Estimates for ideal, clean interfaces

Formula  Method  Remark  Work of separation [J/m²]
film of Fd-3m NdMg₂ (110) on Pm-3m CsBr (110)  estimated r2SCAN+rVV10  this method failed a lab check: work of separation  0.48
P63/mcm Sc5Ge3(0001) on Pm-3m MgPd(111)  estimated r2SCAN+rVV10  -  3.43
film of I-42d AgAlSe₂ (103) on P6₃/mmc LiO (0001)  estimated r2SCAN+rVV10  -  0.51
Pm-3m PrCd(110) on Pm-3m ScPd3(100)  estimated r2SCAN+rVV10  -  3.14